1. monoclinic KNb5Co4Te4 in P2/m: ML-r2SCAN+rVV10 RMS Fermi velocity 2.51 ×10⁵ m/s
2. tetragonal Sr10Lu4O3 in I4/mmm: ML-r2SCAN+rVV10 RMS Fermi velocity 2.56 ×10⁵ m/s
3. tetragonal TmCuAs2 in P4/nmm: ML-r²SCAN RMS Fermi velocity 10.7 ×10⁵ m/s
4. trigonal CuMnAsO6 in P-31c: ML-r2SCAN+U RMS Fermi velocity 1.49 ×10⁵ m/s